# Neural-network predictions for possibly hypothetical materials

* trigonal Ca₆Yb₄NbPtAu₄ (P3̄m1, no. 164): ML-r2SCAN average elastic wave velocity vm 1.79 km/s
* orthorhombic Sr₃GeSe₄ (Pmm2, no. 25): ML-r2SCAN+rVV10 average elastic wave velocity vm 2.66 km/s
* tetragonal LaSc₅Cu₄ (P4/mmm, no. 123): ML-r2SCAN average elastic wave velocity vm 2.96 km/s
* monoclinic C₁₀H₄F₂I₂N₂ (C2/c, no. 15): ML-r2SCAN+rVV10 average elastic wave velocity vm 1.57 km/s
* Si3Ge3B4N12 (P-1): ML-r2SCAN average elastic wave velocity vm 5.90 km/s
* Sn11Se3S7O3 (Fdd2): ML-r2SCAN+rVV10 average elastic wave velocity vm 1.84 km/s
* orthorhombic Rb₂Li₂ZrO₅ (Cmcm, no. 63): ML-r2SCAN average elastic wave velocity vm 2.89 km/s
* orthorhombic Cd₂SiAs₄ (Pnma, no. 62): ML-r2SCAN average elastic wave velocity vm 2.35 km/s
* tetragonal CaIr₂Si₂ (I4/mmm, no. 139): ML-r2SCAN average elastic wave velocity vm 3.64 km/s
* VNiIr (Cm): ML-r2SCAN average elastic wave velocity vm 3.17 km/s
* rhombohedral SrPrSb₂ (R3̄m, no. 166): ML-r2SCAN+rVV10 average elastic wave velocity vm 1.95 km/s
* Ni3Co5 (Cmmm): ML-r2SCAN average elastic wave velocity vm 3.69 km/s
* ScZrRh2 (Fm-3m): ML-r2SCAN average elastic wave velocity vm 2.02 km/s
* monoclinic Pd₈Si₂Se (C2/m, no. 12): ML-r2SCAN average elastic wave velocity vm 2.20 km/s
* CaNiAuGe2 (I-4m2): ML-r2SCAN average elastic wave velocity vm 2.18 km/s
* CaMg2Pd3 (P4/mmm): ML-r2SCAN average elastic wave velocity vm 2.03 km/s
* tetragonal Ca₄PdIr₃ (P4/mmm, no. 123): ML-r2SCAN average elastic wave velocity vm 2.24 km/s
* cubic PdAgZnIn (F4̄3m, no. 216): ML-r2SCAN average elastic wave velocity vm 1.72 km/s
* orthorhombic Mg₂Co₂CuTe₈ (P2₁2₁2₁, no. 19): ML-r2SCAN average elastic wave velocity vm 2.23 km/s
* CoBaF5 (C2/c): ML-r2SCAN+U average elastic wave velocity vm 2.37 km/s
* tetragonal ErNi₆Al (P4/mmm, no. 123): ML-r2SCAN average elastic wave velocity vm 3.21 km/s
* monoclinic Ca₂Ag₄F₉ (C2/c, no. 15): ML-r2SCAN average elastic wave velocity vm 1.82 km/s
* tetragonal Na₂Sm₂Ti₃O₁₀ (I4/mmm, no. 139): ML-r2SCAN average elastic wave velocity vm 4.00 km/s
* triclinic Cs₂CrF₆ (P1̄, no. 2): ML-r2SCAN+U average elastic wave velocity vm 1.60 km/s